Estimates, from a fitted model

Columns: ML-estimated Debye temperature θ_D [K]; ML-estimated atomic volume Ω [Å³]; ML-estimated heat conductivity [W m⁻¹ K⁻¹]
Ce3In0.85Bi0.15O0.87 = 211 25.6 2.84
BrCoO5Te2 = 240 16.55 1.66
NbAlMo = 436 15.98 16.0
LiTm2P (Fm-3m) = 250 21.6 8.3
Li0.88Nb3O0.3N3.7 (P6_3/mcm) = 503 10.43 14.3
Ni4TlYb = 258 14.41 16.5
Ga13La16 = 210 28.4 1.13
C2N2Y = 336 15.48 6.0
As4GaTl = 212 24.5 1.28
AlPd5Sb = 314 15.60 36.8
RhP6Cl3 = 290 21.4 5.3
K0.95Ni1.1Co0.76Se2 = 194 21.1 2.54
Cu2Pt = 317 12.94 169
Pr2Ga12Pt = 285 19.14 18.7
Eu2LaSb3 = 193 33.4 1.60
S2SnZn = 246 22.3 1.74
CeP2Pt2 = 260 17.32 7.8
CsZnF3 (cesium zinc trifluoride) = 272 17.15 2.01
AlRhSb3 = 286 22.2 5.7
CuO8Ru2Tb = 420 11.79 3.26
O3Pd2Rb = 230 17.94 4.88
In2Ni3SiZr = 345 15.48 18.6
Ir2O15Rh15 (Pm-3m) = 357 11.21 15.0
AgTe2 = 167 27.2 6.6
CuSSb = 255 22.1 2.63
Zr2Pd0.77Fe0.23 = 215 19.74 7.7
FeGeO = 371 12.94 6.0
LuGa5Ni = 315 16.83 38.1
BiMg = 159 29.1 16.2
Ti2Te0.02Se2.98 = 298 20.0 1.48
Bi3O2Se3 = 169 22.3 0.98
AuCeLu = 153 26.7 4.71